All values below are estimates from a machine-learned model of what the named method would give, not calculations or measurements. Some random noise has been added.

For the In(101)/lithium niobate-type LiNbO3(11-20) junction incorporating 4.9 atoms/nm² of Mn (remark: not checked against measurements), surrogate r2SCAN gives the separation energy per unit area (after relaxation, impurity kept on the side that minimizes the energy) as about 0.37 J/m².
For the pair binding strength (energy by which the neutral pair lies below its separate neutral constituents) for the Sn-on-Si substitution immediately neighbouring Mn on the Si sublattice in silicon, the surrogate HSE06 value is -0.1 eV.
Evaluating the neutral-pair binding energy for SiGe, ordered as zinc blende (the real alloy is random) containing the Mn_Si substitutional defect and an interstitial Sc atom as nearest neighbours with surrogate HSE06 gives about 2.6 eV.
For reference, the surrogate HSE06 association energy (energy released on pairing, with all species neutral) for one Bi atom in place of a host Si atom immediately neighbouring substitutional Cu on the Ge site in SiGe, ordered as zinc blende (the real alloy is random) is 1.7 eV.
At the surrogate r2SCAN level, the separation energy per unit area (after relaxation, impurity kept on the side that minimizes the energy) for an overlayer of Fe(110) on rock salt-type HfC(001) with Ti at 1/4 monolayer coverage at the buried interface (remark: not checked against measurements) is 3.12 J/m².
Property: pair dissociation energy (energy needed to split the neutral pair into isolated neutral defects); system: SiGe, ordered as zinc blende (the real alloy is random) containing the Pt interstitial and the Cu-on-Si substitution as nearest neighbours; surrogate HSE06 value: about 1.7 eV.
In this work, the relaxed work of adhesion for CaF2(110) (fluorite structure) covered first with B at 13.3 atoms per nm² and then with TiN(001) (remark: this method failed a lab check: a work of adhesion's change between two substrates) at the surrogate r2SCAN+rVV10 level is 1.0 J/m2.
The interfacial work of separation that surrogate r2SCAN assigns to Co2Si-type Ni2Si(210) coated with CuAu(101), with 1/2 ML of Cl at the boundary (remark: not checked against measurements) is about 0.2 J/m².
The surrogate HSE06 value of the pair binding energy (neutral charge states, negative if unbound) for a defect pair in LaAlO3 (R-3c) with one Pt atom in place of a host Al atom next to H substituting for O is about 1.1 eV.
The surrogate r2SCAN data give the film-substrate work of separation (including relaxation, with the impurity remaining on the surface where it is more stable) for a film of Cd(0001) on B-ended ScB2(11-21) (aluminium diboride structure) with Mg at an areal density of 3.6 nm^-2 at the interface (remark: not checked against measurements) as about 1.11 J/m2.
Using surrogate r2SCAN, we find that the film-substrate work of separation (including relaxation, with the impurity remaining on the surface where it is more stable) for a layer of Pt3Sn(111) on a substrate of SiO2(0001) (quartz structure) with 8.5 F atoms per square nanometre sandwiched between them (remark: not checked against measurements) is 0.0 J/m2.
For the nearest-neighbour configuration of Mn substituting for Ge and a single Si vacancy in SiGe (remark: all defects neutral), surrogate HSE06 gives the binding energy as 1.69 eV.
For the dopant segregation energy for the H interstitial in the interfacial region of ZrMo2/Si(001) (remark: an idealized interface), the surrogate r2SCAN value is -1.47 eV.
The table lists the surrogate r2SCAN relaxed separation work (lower of the values for leaving the impurity on the film or on the substrate) for a film of Zn(0001) on Ga2O3(100) (β-gallia structure) with O at an areal density of 10.4 nm^-2 at the interface (remark: not checked against measurements) as 1.0 J/m².
When La(111) on PdSi(011) (MnP structure) with 4.3 atoms/nm² of O between them (remark: not checked against measurements) is treated with surrogate r2SCAN, the relaxed film-substrate work of separation is about 2.0 J/m2.
This section concerns Ge containing a single Te atom replacing Ge and substitutional H as nearest neighbours, whose pair binding energy (neutral charge states, negative if unbound) in surrogate HSE06 is 2.5 eV.
The table lists the surrogate HSE06 capture energy (drop in energy on adding one neutral interstitial to the neutral cluster) for germanium containing a single Na interstitial attached to a dopant-vacancy complex of composition Ga4V as 1.3 eV.
We consider Cd(0001) bonded to CaO(110) (rock salt structure) with 1.07 ML of Cl in between (remark: this method failed a lab check: a work of adhesion's change between two substrates), for which the surrogate r2SCAN+rVV10 work of separation is 0.78 J/m2.
